Machine-learning estimates, not calculations

## R-3c Ni3C(10-14) on Pm-3m NdCd(110)
estimated r2SCAN+rVV10 results
work of separation: 3.42 J m⁻²

## beryllium (10-10) on top of silicon carbide (100) [F-43m]
estimated r2SCAN+rVV10 results
remark: this method failed a lab check: work of separation
work of separation: 4.36 J m⁻²

## Nb4AlC3 (0001) on top of lead (111)
estimated r2SCAN+rVV10 results
work of separation: 2.51 J m⁻²

## Im-3m Nb(111) on Cmc21 ZrGeTe4(010)
estimated r2SCAN+rVV10 results
remark: this method failed a lab check: work of separation
work of separation: 2.5 J m⁻²

## Co2MnGa (110) on top of sodium (100)
estimated r2SCAN+rVV10 results
work of separation: 1.28 J m⁻²

## P-6m2 MoP(10-10) on Pm-3m HoMg(100)
estimated r2SCAN+rVV10 results
work of separation: 3.45 J m⁻²

## cubic zirconia (110) on top of KAgO (110)
estimated r2SCAN+rVV10 results
work of separation: 1.34 J m⁻²

## hafnium pentatelluride (010) on top of zinc (0001)
estimated r2SCAN+rVV10 results
work of separation: 0.33 J m⁻²

## P4132 Ta3Al2C(100) on Fm-3m YSb(100)
estimated r2SCAN+rVV10 results
work of separation: 2.13 J m⁻²

## barium orthovanadate (0001) on top of ScAl3N4 (010) [wurtzite (11-20)]
estimated r2SCAN+rVV10 results
work of separation: 0.82 J m⁻²

## P63/mmc Pm(0001) on P-3m1 Ba5Nb4O15(0001)
estimated r2SCAN+rVV10 results
remark: this method failed a lab check: work of separation
work of separation: 1.7 J m⁻²

## Fm-3m LaP(100) on Fd-3m C(110)
estimated r2SCAN+rVV10 results
work of separation: 1.86 J m⁻²

## PdHg (101) on top of Ba2PCl (0001)
estimated r2SCAN+rVV10 results
remark: this method failed a lab check: work of separation
work of separation: 0.46 J m⁻²

## niobium monoxide (100) on top of hexagonal cadmium sulfide (10-10)
estimated r2SCAN+rVV10 results
remark: this method failed a lab check: work of separation
work of separation: 1.68 J m⁻²

## potassium magnesium hydride (110) on top of cubic strontium zirconate (110)
estimated r2SCAN+rVV10 results
work of separation: 2 J m⁻²

## HoHg (111) on top of YNiSb (110)
estimated r2SCAN+rVV10 results
remark: this method failed a lab check: work of separation
work of separation: 2.18 J m⁻²

## PdHg (110) on top of hexagonal niobium nitride (10-12)
estimated r2SCAN+rVV10 results
work of separation: 2.9 J m⁻²

## copper (100) on top of barium bromide (101)
estimated r2SCAN+rVV10 results
remark: this method failed a lab check: work of separation
work of separation: 0.46 J m⁻²